Values estimated by a neural network for real and hypothetical materials (not simulated directly)

[ML-r2SCAN meta-GGA] O2SSiSr (P4mm): modulus of elasticity in shear = 45.8 GPa
[ML-r2SCAN meta-GGA] GdGe3Na3O9 (Ama2), at 300 K: lattice thermal conductivity without isotope scattering = 1.37 W/mK
[ML-r2SCAN meta-GGA] Br3CuLi2 (Imm2), at 300 K: lattice thermal conductivity without isotope scattering = 1.74 W/mK
[ML-HSE06 hybrid DFT] AcBi2Na3Se6 (C2/m): predicted band-gap energy = 2.55 eV
[ML-BEEF-vdW, on RPBE's structures] (10-1) Ge2O6Pb surface (C2/m): BEEF-vdW hydrogen adsorption energy E_ads = -1.86 eV
[ML-r2SCAN+rVV10 with HSE06 band edges] corundum-structured indium oxide (11−20)–thallium(0001) interface: Schottky barrier height for electrons = -0.57 eV
[ML-r2SCAN meta-GGA] AgCdO4V (Cmcm), at 300 K: lattice thermal conductivity without isotope scattering = 1.54 W/mK
[ML-r2SCAN meta-GGA] IrNa3O6Sc2 (C2/m): ΔH_f = -2.46 eV/atom
[ML-r2SCAN+rVV10] indium vanadate (011) (Cmcm) grown on iridium oxide (101) (P4_2/mnm) (remark: this method failed a lab check): ideal work of separation = 1.43 J/m^2
[ML-HSE06 hybrid DFT] B9MgRb2Se9 (P-1): predicted band-gap energy = 3.17 eV
[ML-r2SCAN+rVV10] Hg2SnGeAs4 (I-4): modulus of elasticity in shear = 25.7 GPa
[ML-HSEsol] Li3GaGeO5 (Pna21): ΔH_f = -2.13 eV/atom
[ML-r2SCAN with HSE06's shift] amorphous Ge3Te85Se12 (remark: a learned potential made the glass; this method failed a lab check): predicted Tauc band gap = 0.52 eV
[ML-r2SCAN meta-GGA] Al0.41Sr0.24Si0.23Ti0.12O1.093N0.308 glass (remark: a learned potential made the glass): energy of formation = -2.71 eV/atom
[ML-r2SCAN+rVV10] bilayer TiTaS4 (remark: this method failed a lab check): W_sep = 0.339 J/m^2
[ML-r2SCAN meta-GGA] Ag2Al7Hf3Ru2 (P4/mmm): ΔH_f = -0.50 eV/atom